# Learned estimates of DFT results for known or invented materials

According to ML-r2SCAN meta-GGA, Hf8AlZn9CuNi2 (P-1) has a predicted band gap of 0.00 eV.